Surrogate-model predictions

At the surrogate r²SCAN+rVV10 level, an orthorhombic KO(010)/rhombohedral NaTlO2(10-14) junction shows a work of separation of 0.58 J/m².
According to surrogate r²SCAN+rVV10, the TaN-terminated Ta2N(−12−11) (ε-Fe2N structure)–CuZn(110) interface (remark: this method has passed no lab check, and failed one on pairs that react) has a work of separation of 3.09 J/m².
According to surrogate r²SCAN+rVV10, a cubic TbZn(110)/cubic YbHg(100) junction has a work of separation of 2.06 J/m².
At the surrogate r²SCAN+rVV10 level, a tetragonal MoSi2(001)/tetragonal NbGa3(001) junction shows a work of separation of 3.07 J/m².
At the surrogate r²SCAN+rVV10 level, a cubic LiGa(110)/cubic CoO(100) junction (remark: this method failed a lab check: work of separation) shows a work of separation of 0.92 J/m².
According to surrogate r²SCAN+rVV10, a tetragonal Mo3B2(201)/cubic TbZn(110) junction has a work of separation of 3.58 J/m².
According to surrogate r²SCAN+rVV10, an orthorhombic ScSi(001)/cubic ScRh3(100) junction has a work of separation of 4.74 J/m².
At the surrogate r²SCAN+rVV10 level, an orthorhombic IrSi(011)/cubic MgSe(100) junction (remark: this method failed a lab check: work of separation) shows a work of separation of 0.7 J/m².
According to surrogate r²SCAN+rVV10, a tetragonal PbTiO3(100)/tetragonal ZnIn2Se4(001) junction has a work of separation of 1.11 J/m².
According to surrogate r²SCAN+rVV10, a tetragonal CrO2(101)/rhombohedral LiPb(01-12) junction has a work of separation of 2.03 J/m².
At the surrogate r²SCAN+rVV10 level, a cubic C(100)/cubic ZnS(100) junction shows a work of separation of 2.95 J/m².
At the surrogate r²SCAN+rVV10 level, a hexagonal SrPd5(0001)/cubic ThTe(110) junction shows a work of separation of 3.44 J/m².
According to surrogate r²SCAN+rVV10, a cubic Ti3AlC(110)/tetragonal Co2B(110) junction has a work of separation of 5.01 J/m².
At the surrogate r²SCAN+rVV10 level, a cubic AlAs(111)A/cubic BeTe(111)B junction shows a work of separation of 2.06 J/m².
At the surrogate r²SCAN+rVV10 level, a tetragonal BaSe3(100)/trigonal CaZn2As2(0001) junction shows a work of separation of 0.57 J/m².
According to surrogate r²SCAN+rVV10, a hexagonal Tb(0001)/rhombohedral Cr2O3(0001) junction (remark: this method failed a lab check: work of separation) has a work of separation of 3.42 J/m².
At the surrogate r²SCAN+rVV10 level, a hexagonal La(0001)/rhombohedral Cr2O3(0001) junction (remark: this method failed a lab check: work of separation) shows a work of separation of 3.06 J/m².
At the surrogate r²SCAN+rVV10 level, a hexagonal AlN(10-10)/orthorhombic Sr2Si(100) junction shows a work of separation of 1.4 J/m².
According to surrogate r²SCAN+rVV10, a tetragonal BaHCl(001)/cubic BaTe(100) junction has a work of separation of 0.26 J/m².
At the surrogate r²SCAN+rVV10 level, a hexagonal WC(10-10)/tetragonal Ta2B(101) junction shows a work of separation of 4.92 J/m².
At the surrogate r²SCAN+rVV10 level, a tetragonal Hf3Te2(001)/cubic Na(110) junction shows a work of separation of 0.6 J/m².
According to surrogate r²SCAN+rVV10, Pm-3m LaB6(111) on P63/mmc Re(0001) has a work of separation of 3.31 J/m².
At the surrogate r²SCAN+rVV10 level, a cubic ErAs(100)/tetragonal IrO2(100) junction shows a work of separation of 2.52 J/m².
At the surrogate r²SCAN+rVV10 level, a cubic V(100)/cubic ZrCoBi(110) junction (remark: this method failed a lab check: work of separation) shows a work of separation of 3 J/m².
According to surrogate r²SCAN+rVV10, a hexagonal Ti2AlC(0001)/hexagonal Tl(10-11) junction has a work of separation of 2.41 J/m².
According to surrogate r²SCAN+rVV10, a cubic YRh2(100)/cubic ScS(100) junction has a work of separation of 2.11 J/m².
According to surrogate r²SCAN+rVV10, a cubic La(111)/cubic Mg2Sn(110) junction (remark: this method failed a lab check: work of separation) has a work of separation of 1.64 J/m².
At the surrogate r²SCAN+rVV10 level, an orthorhombic Al2TiO5(010)/monoclinic V2O5(001) junction shows a work of separation of 0.23 J/m².
According to surrogate r²SCAN+rVV10, P63mc CdSe(0001)A on Fm-3m K2O(111) has a work of separation of 0.88 J/m².
According to surrogate r²SCAN+rVV10, a tetragonal CrO2(110)/hexagonal MoP(10-11) junction has a work of separation of 2.42 J/m².
At the surrogate r²SCAN+rVV10 level, a hexagonal Nb3S4(10-10)/cubic Ca3PN(110) junction (remark: this method failed a lab check: work of separation) shows a work of separation of 2.09 J/m².
At the surrogate r²SCAN+rVV10 level, P-62m Pt2Ge(11-21) on Fdd2 PtF4(100) (remark: this method failed a lab check: work of separation) shows a work of separation of 1.36 J/m².